Learned estimates of DFT results

yttrium oxide (Y2O3) (Ia-3), (111) slab; ML-DFT (r2SCAN); isotropic part of the surface stress tensor (positive for tension): 0.78 N/m
Sc3Ni2Si3 (Cmcm), (010) surface; ML-DFT (r2SCAN); isotropic part of the surface stress tensor (positive for tension): 1.02 N/m
TlTmAs2 (R-3m), (0001) surface; ML-r2SCAN+rVV10; isotropic part of the surface stress tensor (positive for tension): 0.12 N/m
Sc3PdS (001) (Cmcm); ML-DFT (r2SCAN); isotropic part of the surface stress tensor (positive for tension): 0.59 N/m
Na2MnS2 (010) (Ibam); ML-r2SCAN+rVV10; isotropic part of the surface stress tensor (positive for tension): 0.23 N/m
ZnPdIn2 (001) (Cmcm); ML-DFT (r2SCAN); isotropic part of the surface stress tensor (positive for tension): 1.06 N/m
Ni2RuGe (111) (Fm-3m); ML-DFT (r2SCAN); isotropic part of the surface stress tensor (positive for tension): 2.94 N/m
BaPdWO6 (0001) (P312); ML-DFT (r2SCAN); isotropic part of the surface stress tensor (positive for tension): -0.61 N/m
CoNiGeSb (110) (P4); ML-DFT (r2SCAN); isotropic part of the surface stress tensor (positive for tension): 1.64 N/m
Zr3Th2As (Pmmm), (001) surface; ML-DFT (r2SCAN); isotropic part of the surface stress tensor (positive for tension): 1.26 N/m
lanthanum oxide (La2O3) (C2/m), (001) slab; ML-DFT (r2SCAN); isotropic part of the surface stress tensor (positive for tension): 1.77 N/m
strontium pyrovanadate (Sr2V2O7) (P-1), (110) slab; ML-DFT (r2SCAN); isotropic part of the surface stress tensor (positive for tension): 0.77 N/m
Hg2SrTi3O9 (010) (Cmm2); ML-DFT (r2SCAN); isotropic part of the surface stress tensor (positive for tension): 0.66 N/m
AgIn2AsSe2 (116) (I-4m2); ML-r2SCAN+rVV10; isotropic part of the surface stress tensor (positive for tension): 0.48 N/m
BaNi2P2 (001) (I4/mmm); ML-DFT (r2SCAN); isotropic part of the surface stress tensor (positive for tension): 0.92 N/m
Ca2YNbO6 (10-1) (P21/c); ML-DFT (r2SCAN); isotropic part of the surface stress tensor (positive for tension): 1.45 N/m
Y3ScZnCu4Ru2 (201) (P4/mmm); ML-DFT (r2SCAN); isotropic part of the surface stress tensor (positive for tension): 1.45 N/m
FeCuP (P-62m), (10-10) surface; ML-DFT (r2SCAN); isotropic part of the surface stress tensor (positive for tension): 0.93 N/m
lanthanum monosulfide (LaS) (Fm-3m), (111) slab; ML-DFT (r2SCAN); isotropic part of the surface stress tensor (positive for tension): 0.26 N/m
GdHg8P15 (P1), (20-1) surface; ML-r2SCAN+rVV10; isotropic part of the surface stress tensor (positive for tension): 0.16 N/m
C10H22Br2N2 (001) (C2/c); ML-DFT (r2SCAN); isotropic part of the surface stress tensor (positive for tension): 0.06 N/m
Ac3ScO6 (01-12) (R-3); ML-DFT (r2SCAN); isotropic part of the surface stress tensor (positive for tension): 0.45 N/m
C7H6TlF3P4O3Ru (100) (P21); ML-r2SCAN+rVV10; isotropic part of the surface stress tensor (positive for tension): 0.01 N/m
Nb4O3N (Pm-3n), (221) surface; ML-DFT (r2SCAN); isotropic part of the surface stress tensor (positive for tension): 1.90 N/m